At the ML-DFT-r2SCAN level, La2YZr6TiO3 (P4/mmm, tetragonal) shows a shear modulus μ of 55 GPa.
At the ML-DFT-r2SCAN level, lithium hafnium aluminum sulfide (Li2HfAl2S6) (Pnma, orthorhombic) shows a valence-band hole effective mass of 1.05 m_0.
According to ML-r2SCAN+rVV10 with HSE06 band edges, an Ag(111) [Fm-3m]/Tb2O2Te(102) [I4/mmm] Schottky contact (remark: this method failed a lab check; 4f levels left out) has an electron barrier height of 0.80 eV.
At the ML-DFT-HSE06 level, Y on Be's site in Ag2BeSiSe4 (I-4) (remark: further charges may be stable) shows a charge-state transition level (+1/0) referenced to the VBM of 2.30 eV.
At the ML-DFT-r2SCAN level, amorphous Al36Ca2Ge2O60 (remark: a learned potential made the glass) shows a static relative permittivity of 8.9.
According to an ML model of a dielectric-dependent hybrid with spin–orbit coupling, the interface of PbZr0.5Hf0.5O3 with Ba0.5Sr0.5HfO3, pseudomorphic on BaZr0.5Ti0.5O3(001) (remark: this method failed a lab check) has a VBO (PbZr0.5Hf0.5O3 − Ba0.5Sr0.5HfO3) of 1.17 eV.
At the ML-r2SCAN+rVV10 level, amorphous C41H59 at 1.812 g/cm³ (remark: a learned potential made the glass) shows a formation energy relative to the pure elements of -0.01 eV per atom.
According to ML-DFT-r2SCAN, the (015) surface of Pt4Ge5 (Pnma) has an E_ads(F) from r2SCAN of -0.85 eV.